Properties predicted by machine learning for known or invented materials (not simulated directly):

RhPd4H4 (I4/m) by ML-r2SCAN → reflectivity at 650 nm 59 %
Cu8Zn13Mg4Ca4 (P-43m) by ML-r2SCAN → reflectivity at 650 nm 78 %
Bi12InRh4 (Im-3) by ML-r²SCAN+rVV10 → reflectivity at 650 nm 63 %
Ag2MgY2 (P4/mbm) by ML-r2SCAN → reflectivity at 650 nm 61 %
Bi2AlSr6 (P-62m) by ML-r2SCAN → reflectivity at 650 nm 42 %
InHf2As (P63/mmc) by ML-r2SCAN → reflectivity at 650 nm 50 %
IrRhCa2Ge2 (I4/mmm) by ML-r²SCAN+rVV10 → reflectivity at 650 nm 50 %
Ba2Au3Ag4Bi (P-4m2) by ML-r2SCAN → reflectivity at 650 nm 61 %
Pd7Se (Fm-3m) by ML-r2SCAN → reflectivity at 650 nm 68 %
Sn3In3Zn3Pd (P3m1) by ML-r2SCAN → reflectivity at 650 nm 81 %
Ga2Ca2Sr (C2/m) by ML-r2SCAN → reflectivity at 650 nm 57 %
Sr2Ir2Ge (C2/c) by ML-r2SCAN → reflectivity at 650 nm 45 %
Ir2Ni6LaYSi2 (P6/mmm) by ML-r2SCAN → reflectivity at 650 nm 61 %
Sr3In3CuAu (P-1) by ML-r2SCAN → reflectivity at 650 nm 61 %
GaSc2Y4SrB3P (P4/mmm) by ML-r2SCAN → reflectivity at 650 nm 45 %
Mo6Sn4Nb5 (P4) by ML-r2SCAN → reflectivity at 650 nm 57 %
Co5Sn2SiZr2 (P4/mbm) by ML-r2SCAN → reflectivity at 650 nm 50 %
Bi4Ni5SrSe11 (P-31m) by ML-r2SCAN → reflectivity at 650 nm 48 %
AlMo2 (I4/mcm) by ML-r2SCAN → reflectivity at 650 nm 54 %
Mo4VTa (Cmmm) by ML-r2SCAN → reflectivity at 650 nm 60 %
Mg3Nb13InPt7 (Cmmm) by ML-r2SCAN → reflectivity at 650 nm 62 %
Ti2PtAu (P4/mmm) by ML-r2SCAN → reflectivity at 650 nm 58 %
Pd4Al2Ti9Sr (P-31m) by ML-r2SCAN → reflectivity at 650 nm 57 %
Ni7V14Pa9As12 (Cm) by ML-r2SCAN → reflectivity at 650 nm 54 %
Na7La43Pr4GaPb7 (I4mm) by ML-r2SCAN → reflectivity at 650 nm 64 %
La2Rh2GeSn (P4mm) by ML-r2SCAN → reflectivity at 650 nm 47 %
Sn4Ag3CaBa2 (Imm2) by ML-r2SCAN → reflectivity at 650 nm 49 %
V4WCu5 (P4/mmm) by ML-r2SCAN → reflectivity at 650 nm 56 %
Bi13Mo (C2/m) by ML-r2SCAN → reflectivity at 650 nm 68 %
SnAgZrMg (Pmmm) by ML-r2SCAN → reflectivity at 650 nm 48 %
Ca2Pt4Ge3Bi (P-4m2) by ML-r2SCAN → reflectivity at 650 nm 63 %
WRhPd3NiZn5 (P63/mmc) by ML-r2SCAN → reflectivity at 650 nm 60 %